# Machine-learning estimates for known or invented materials (not calculations)

With ML-r²SCAN, we obtain for rhombohedral Sr$_{3}$YAuO$_{6}$ (R-3c) (at 300 K) a κ$_{L}$ (isotopically pure) of 3.9 W m-1 K-1.
With an ML model of the study of adsorption in HSE06 (starting from r2SCAN's structures), we obtain for the (112) surface of Sr3Zn2Ga (P4/mmm) a ΔE$_{ads}$(CO) at the HSE06 level of -0.85 eV.
Calculations on bilayer MgAl$_{2}$Te$_{4}$ with ML-r2SCAN+rVV10 (remark: this method failed a lab check) yield a work of adhesion of 0.226 J/m².
With ML-HSE, we obtain for MnInF5 (C2/c) a high-frequency relative permittivity of 2.18.
Calculations on tetragonal NaCaScO$_{2}$F$_{2}$ (P4/nmm) with ML-r2SCAN+U yield an estimated bandgap of 4.22 eV.
With ML-r²SCAN, we obtain for the (-211) surface of PuCoSc (P-1) a surface energy of 1.23 J/m².
With ML-r2SCAN+rVV10, we obtain for Pca21 HfO2(110) on Im-3 IrAs3(110), fit 3 (remark: this method failed a lab check) an interfacial work of separation of 1.46 J/m².
With ML-r²SCAN, we obtain for CrBe2B2 (P21/m) a shear elastic modulus of 166 GPa.